Estimates, from a fitted model

Columns: ML-estimated bandgap [eV]; ML-estimated heat of formation [eV/atom]
Cu4LuO(BO3)3, 2.6 -2.0
Eu0.005Y0.7164Er0.0796Sc0.199PO4, 7.1 -3.4
CuIn0.7Ga0.3S1.88Se0.12, 1.6 -0.64
KRb9Ce3Cl19, 3.6 -2.4
PrVS4 (I41/amd), 1.5 -1.4
Li0.05Ni0.95O, 3.9 -1.3
Li0.6Sn2Sb0.06As1.94, 0.73 -0.25
Na2BaSiSe4, 3.3 -1.4